Surrogate-model predictions

According to surrogate HSE06, a nearest-neighbor pair of a H_i interstitial and substitutional Cu on the Ge sublattice in rutile GeO2 (remark: shallow levels aren't counted) has a transition level above valence band (0/-1) of 1.1 eV.
At the ML-HSE06 level, the 1NN complex of substitutional Ta on the Mo site with the Nb_Mo substitutional defect in 2H-MoS2 (P63/mmc) shows a stabilization energy of the pair in Nb_Mo(-1) + Ta_Mo(-1) → Nb_Mo–Ta_Mo(-2) of -0.58 eV.
At the surrogate r2SCAN level, F_int in Ag (fcc) shows a migration energy of 0.33 eV.
At the ML-HSE06 level, a complex of Cd on the Hf site and P in place of one Hf atom in polar orthorhombic HfO2 shows a Fermi-level-dependent binding energy at the host's own trapped hole's level of 0.62 eV.
At the surrogate r2SCAN level, the interstitial B atom carrying total charge +3 in Si (Fd-3m) (diamond-cubic) shows an activation energy for migration of 0.45 eV.
According to ML-HSE06, Ge on Ti's site next to Se on O's site in anatase TiO2 (I41/amd) has a pair binding energy (Ge_Ti(0) + Se_O(+8) → Ge_Ti–Se_O(+8)) of 0.29 eV.
According to ML-estimated r2SCAN, As migration by the interstitial mechanism in WSe2 (P63/mmc) (bulk 2H, charge 0) has a long-range migration barrier of 0.94 eV.
According to ML-predicted HSE06, tellurium at a nitrogen site next to an oxygen atom at an interstitial site in β-Si3N4 has a pair binding energy (Te_N(+1) + O_i(-1) → Te_N–O_i(0)) of 2.01 eV.
At the ML-predicted HSE06 level, the Se_O-V_Zn pair in wurtzite ZnO (remark: shallow levels aren't counted) shows a transition level below conduction band (+2/0) of 1.51 eV.
According to estimated HSE06, one Co atom in an interstitial position adjacent to one Ge atom in place of a host Ga atom in zinc-blende GaAs (F-43m) has a binding energy with the Fermi level at the conduction band's bottom of -0.18 eV.
According to estimated HSE06, a Cl atom at an interstitial site beside N at an O site in fluorite CeO2 has a binding energy of the -1 complex of 0.51 eV.
According to ML-HSE06, La replacing an In atom next to an extra, interstitial F atom in bixbyite In2O3 has a binding energy with pair and constituents neutral of 0.57 eV.
At the ML-HSE06 level, a nearest-neighbor pair of interstitial F and a C_O substitution in beta-Ga2O3 (remark: shallow levels aren't counted) shows a +1/0 ionization level above the VBM of 2.76 eV.
At the estimated HSE06 level, Zn substituting for Zr beside Cu on the Zr site in monoclinic ZrO2 shows a binding energy (positive if they attract) (Fermi level at the conduction band's bottom) of -0.65 eV.
According to surrogate HSE06, substitutional W on the Al sublattice beside Br replacing an O atom in α-Al2O3 has a binding energy (positive if they attract) (Br_O(+1) + W_Al(0) → Br_O–W_Al(+1)) of 0.5 eV.
According to ML-HSE06, a Fe_i interstitial beside Fe replacing an Al atom in wurtzite AlN (remark: shallow levels aren't counted) has a +1/0 ionization level above the VBM of 2.59 eV.
According to ML-r2SCAN, Sn(i)^0 in GaP (zinc-blende) has an activation energy for migration of 0.83 eV.
According to surrogate HSE06, a complex of Mg replacing a Si atom and substitutional Mg on the Si sublattice in sinoite (Si2N2O) (remark: shallow levels aren't counted) has an energy of the -3/-4 transition below the conduction band bottom of 2.96 eV.
According to ML-estimated HSE06, the Mg-on-Ga substitution directly beside substitutional Te on the As site in In0.5Ga0.5As, with In and Ga in alternate (001) planes (the real alloy is mostly random) has a neutral complex dissociation energy of 1.08 eV.
At the surrogate HSE06 level, Cd substituting for Si next to a Cu atom occupying a Si site in quartz (SiO2) (P3221) shows an equilibrium binding energy at mid-gap of -0.94 eV.
At the estimated HSE06 level, the Ag_Mg-H_i pair in MgO (Fm-3m) (remark: shallow levels aren't counted) shows a E(+2/+1) − E_VBM of 0.16 eV.
According to ML-HSE06, the Al_B substitutional defect next to Mn on the B sublattice in h-BN has a binding energy with the Fermi level at the valence band's top of 0.42 eV.
According to ML-estimated HSE06, Mg in place of one In atom next to a Na atom occupying an In site in zinc-blende InP has a binding energy with the Fermi level at the conduction band's bottom of -0.59 eV.
At the surrogate HSE06 level, a B atom occupying a Hf site next to a Fe_Hf substitution in hafnon (HfSiO4) (remark: shallow levels aren't counted) shows a 0/-1 level, VBM-referenced of 1.24 eV.